# ML estimates for possibly hypothetical materials (not calculations)

Calculations on a WNi4 contact to InAlAs2(001) with ML-DFT-r2SCAN yield an interface energy of 0.80 J/m2.

With ML-DFT-r2SCAN, we obtain for orthorhombic Y3ScSi2C [Immm, orthorhombic] a Drude plasma energy ħΩ_p of 1.10 eV.

With ML-DFT-r2SCAN, we obtain for cubic ordered K0.5Li0.5GeF3 [Fm-3m, cubic] an electron effective mass of 0.93 m₀.

With ML-DFT-r2SCAN, we obtain for a Hf3Ge2 contact to diamond(110) an interface energy of 3.60 J/m2.

Calculations on the (013) monoclinic TlSr2RhMo2O9 surface [Pm, monoclinic] with ML-RPBE yield an energy of nitrogen adsorption with the revised Perdew–Burke–Ernzerhof (RPBE) functional of 0.45 eV.

Calculations on the (0001) trigonal calcium cadmium phosphide CaCd2P2 surface [P-3m1, trigonal] (from the bulk band edges) with ML-r2SCAN+rVV10 yield an ionization potential of 4.11 eV.

With ML-DFT-r2SCAN, we obtain for orthorhombic hafnium magnesium tin oxide Hf6Mg3SnO16 [Pmm2, orthorhombic] a total (electronic + ionic) dielectric constant of 26.5.

Calculations on melt-quenched amorphous Sb0.3Se0.7 with ML-r2SCAN+D3 (remark: a learned potential made the glass) yield a predicted energy gap excluding band tails of 1.00 eV.

With ML-DFT-r2SCAN, we obtain for triclinic CaPbO3 (calcium metaplumbate) [P-1, triclinic] an effective mass of holes of 3.7 m₀.

Calculations on melt-quenched amorphous Al2O3-La2O3-HfO2 (32.5 mol% La2O3 and 24.6 mol% HfO2, balance Al2O3) with ML-r2SCAN with HSE06's shift (remark: a learned potential made the glass; this method failed a lab check) yield a predicted E_g (Tauc) of 5.77 eV.

With ML-DFT-r2SCAN, we obtain for monoclinic ordered Sc0.25Al0.75N [Cm, monoclinic] a total (electronic + ionic) dielectric constant of 9.4.

Calculations on YBi2O4Cl [P1] with ML-DFT-r2SCAN yield a total (electronic + ionic) dielectric constant of 24.9.

With ML-DFT-r2SCAN, we obtain for the largely disordered LaW/a-HfO2 interface (remark: a learned potential made the glass) a work of separation with slabs frozen at the interface geometry of 3.49 J/m2.

Calculations on the (11-1) monoclinic calcium lanthanum zirconium selenide CaLa2ZrSe6 surface [C2/m, monoclinic] with ML-RPBE yield an energy of hydrogen adsorption with the revised Perdew–Burke–Ernzerhof (RPBE) functional of 0.94 eV.

Calculations on the (110) tetragonal calcium indium gallium telluride CaInGaTe4 surface [I-4, tetragonal] (from the bulk band edges) with ML-DFT-HSE06 yield an ionization potential of 5.86 eV.

With ML-RPBE, we obtain for the (001) surface of Ni15GeSi4 [P4/mmm] an energy of nitrogen adsorption with the revised Perdew–Burke–Ernzerhof (RPBE) functional of -0.52 eV.

With ML-DFT-r2SCAN, we obtain for the (201) tetragonal yttrium rhodium silicide Y3Rh5Si2 surface [P4/mbm, tetragonal] a work function Φ of 3.73 eV.

With ML-DFT-r2SCAN, we obtain for the (10-11) facet of rhombohedral Ga2O3 (gallium(III) oxide) [R-3c, rhombohedral] (from the bulk band edges) an ionization potential of 8.49 eV.

With ML-DFT-PBEsol, we obtain for the (110) surface of TiBe7Sn7Mo7W7 [P-4m2] a work function Φ of 4.54 eV.

With ML-DFT-r2SCAN, we obtain for tetragonal mercury iron phosphide HgFe2P4 [I4/mmm, tetragonal] an E_form of -0.10 eV/atom.

Calculations on the point defect As_i in cubic ordered Al0.875In0.125Sb0.5As0.5 [F-43m, cubic] with ML-DFT-HSE06 (remark: further charges may be stable) yield a (−1/0) charge transition level above the VBM of 0.71 eV.

With ML-r2SCAN with HSE06 band edges, we obtain for the point defect N_S in monoclinic Ca2P2S6 [P21/c, monoclinic] (in the growth that favours it most) (remark: further charges may be stable) a ΔH_f (E_F = E_VBM + E_g/2) of 1.52 eV.

With ML-DFT-r2SCAN, we obtain for monoclinic SnGe2F6 [C2/c, monoclinic] a high-frequency dielectric constant ε_∞ of 2.99.

With ML-r2SCAN+rVV10 with HSE06 band edges, we obtain for Pm-3m TiTc(100) on I4/mmm Ba2SnO4(001) (remark: this method failed a lab check) an electron Schottky barrier of 0.46 eV.

With ML-r2SCAN+rVV10 with HSE06 band edges, we obtain for I4/m Ti5Te4(110) on Fm-3m Li3Sb(110) (remark: this method failed a lab check) an electron Schottky barrier of 0.57 eV.

Calculations on the SrTi0.75Sn0.25O3/strontium hafnate interface on YScO3(001) with an ML model of a dielectric-dependent hybrid with spin–orbit coupling (remark: this method failed a lab check) yield a conduction band offset ΔE_c (positive if lower in SrSn0.25Ti0.75O3) of 2.13 eV.

Calculations on AgMgSmF6 [R-3] with ML-DFT-HSE06 (remark: 4f levels left out) yield a predicted E_gap of 5.12 eV.

With ML-r2SCAN+D3, we obtain for melt-quenched amorphous Se80Si10Te7Sb3 (remark: a learned potential made the glass) a ΔE_f of -0.06 eV/atom.

With ML-DFT-r2SCAN, we obtain for Pd solute in Al at 550 K a free energy of grain boundary segregation of -0.38 eV.

With an ML model of a learned potential, we obtain for melt-quenched amorphous S47Ga35Si18 a density of 3.09 g/cm^3.

With ML-DFT-r2SCAN, we obtain for tetragonal ordered PtSe0.5S0.5 [P-4m2, tetragonal] an electronic part of the relative permittivity at the r²SCAN level of 13.4.

With ML-r2SCAN+rVV10 with HSE06 band edges, we obtain for a strontium zirconate (110) [Pm-3m]/AlGaAs2(100) [P-4m2] [zincblende (110)] junction a valence band offset ΔE_v (positive if lower in AlGaAs2) of -3.45 eV.